{"compound": "orthorhombic ordered Sr₁.₅Ca₃.₅Pd₂", "space_group": "Fmm2", "method": "ML-r²SCAN", "imaginary part of the interband dielectric function at 2 eV": 7.2}